Estimates, from a fitted model

ML-estimated Debye temperature [K]
Ir23B6, 320
BiTe2, 160
Nb0.75Ti0.25, 260
Mn0.8Ru0.2, 400
TbPt2Sb2, 190
Zn3SrAl2Sb2O12, 550
EuSrBaO4 (I4/mmm, No. 139), 320
Ce0.96Pr0.04Ni1.712As2, 300
Sr2CaZn2As2O2, 290
Fe0.74Co0.26Sb2S4 (Pnma), 250
Li0.3P0.08Ta0.92S2 (P63/mmc, No. 194), 260
YGe3Pd, 280
Lu4SnIn, 200
SrNi4CrO7, 470
SnGeTe3, 150
KPdF3, 310
TiNbVFe, 380
Mg2.99Y0.01Sb1.08Bi0.92, 200
Ta0.6V0.4, 260
As2BaIr2, 240
Fe2Ni2B3O3, 540
Sr5As3, 230
Sr5Ga4Bi5, 170
Ca2TeO, 260